hexagonal manganese mononitride [P$\bar{6}$m2, hexagonal] by ML-r2SCAN -> predicted E$_{g}$ 0.00 eV
a-Al$_{2}$O$_{3}$ with a crystalline ZrPt overlayer by ML-r2SCAN (remark: a learned potential made the glass; this method failed a lab check) -> EWF 3.90 eV